## R-3m RbTbSe2(10-14) on Fm-3m NaBr(110), fit 2
ML-r2SCAN+rVV10 results
remark: this method failed a lab check
work of separation: 0.46 J/m²

## Mg2Rh2Sn (P4/mbm)
ML-r2SCAN results
plasma frequency: 4.65 eV